{"compound": "B0.6Si0.4O1.03N0.44/GaN", "method": "ML-r2SCAN with hybrid band edges", "remark": "a learned potential made the glass; this method failed a lab check", "conduction-band offset ΔEc (B0.6Si0.4O1.03N0.44 minus GaN) [eV]": 4.1}
{"compound": "C7H8CdN4O5S", "space_group": "P21", "method": "ML-r²SCAN", "static relative permittivity": 4.9}